# Predictions of a model fitted to DFT for real and hypothetical materials (not first-principles results)

We ran ML-r²SCAN+rVV10 on SnSbPO₅F₄ in P1̄, triclinic and found that its hole effective mass mp* is 9.4 m_0.
We ran ML-HSE06+SOC on Al₀.₀₆₂₅In₀.₉₃₇₅As/In₀.₂₅Al₀.₇₅As₀.₃₇₅Sb₀.₆₂₅, strained to In₀.₇₅Al₀.₂₅As (110) (remark: this method failed a lab check) and found that its conduction band offset Ec(In₀.₂₅Al₀.₇₅As₀.₃₇₅Sb₀.₆₂₅) − Ec(In₀.₉₃₇₅Al₀.₀₆₂₅As) is 1.08 eV.
We ran ML-r²SCAN+U on Hg₄NiSbO₆ in P2₁, monoclinic and found that its hole effective mass mp* is 1.90 m_0.
When In₀.₀₆₂₅Ga₀.₉₃₇₅As₀.₆₈₇₅Sb₀.₃₁₂₅/Ga₀.₆₂₅Al₀.₃₇₅As, strained to GaAs (001) is calculated with ML-HSE06+SOC (remark: this method failed a lab check), the conduction band offset Ec(Al₀.₃₇₅Ga₀.₆₂₅As) − Ec(In₀.₀₆₂₅Ga₀.₉₃₇₅As₀.₆₈₇₅Sb₀.₃₁₂₅) is 0.28 eV.
When ZrGe on GaN(0001) is calculated with ML-r²SCAN, the interfacial energy per unit area (γ_int) is 0.85 J m⁻².
We ran ML-r²SCAN on the TmLuSc₂O₆(010) surface in Pmn2₁, orthorhombic (remark: 4f levels left out) and found that its ionization energy is 6.20 eV.
When an α-FeSi₂ contact to gallium nitride (0001) is calculated with ML-r²SCAN, the interfacial energy per unit area (γ_int) is 0.99 J m⁻².
We ran ML-r²SCAN on Rh5SSn2 in I41/amd and found that its bulk elastic modulus is 182 GPa.
When NiPb deposited on hafnium oxide is calculated with ML-r²SCAN (remark: a learned potential made the glass), the unrelaxed interfacial separation energy per unit area is 0.20 J m⁻².
We ran ML-r²SCAN on ordered K₁.₅Li₀.₅BeF₄ in Immm, orthorhombic and found that its E_form is -3.33 eV/atom.
When the Ca₂Tc₂Ge₂N(001) surface in C2/m, monoclinic is calculated with ML-r²SCAN, the work function Φ is 3.00 eV.
When Fm-3m NbN(100) on F-43m DyNiSb(110) is calculated with ML-r²SCAN+rVV10 with HSE06 band edges (remark: this method failed a lab check; 4f levels left out), the electron injection barrier is 0.29 eV.
When Nb₂Rh₃ in I4/mmm, tetragonal is calculated with ML-r²SCAN, the E_form is -0.46 eV/atom.
When the Li₂Ca(MoO₄)₂(0001) surface in R3̄m, rhombohedral is calculated with ML-r²SCAN, the surface energy per unit area is 0.38 J m⁻².
We ran ML-r²SCAN on a HfRu contact to Ga₂AsSb(001) and found that its interfacial energy per unit area (γ_int) is 0.97 J m⁻².
When BaTa on amorphous HfO2 is calculated with ML-r²SCAN (remark: a learned potential made the glass), the unrelaxed interfacial separation energy per unit area is 2.33 J m⁻².